ML-HSE gives amorphous Al–Si–La–O–N (19.2 at.% Al, 15.7 at.% Si, 3.5 at.% La, 54.3 at.% O and 7.4 at.% N) (remark: a learned potential made the glass) an estimated E_g including tail states of 4.7 eV.
ML-r2SCAN+D3 gives amorphous AsSbS (atomic ratio As:Sb:S = 46:5:49) (remark: a learned potential made the glass) an estimated band gap (tail states excluded) of 1.8 eV.
ML-HSE predicts that amorphous Si–Al–O–N (22.5 at.% Si, 16.9 at.% Al, 41.2 at.% O and 19.4 at.% N) (remark: a learned potential made the glass) has an estimated E_g including tail states of 4.5 eV.
ML-r2SCAN+D3 gives a-As0.34Te0.37Se0.16S0.13 (remark: a learned potential made the glass) an estimated band gap (tail states excluded) of 1.2 eV.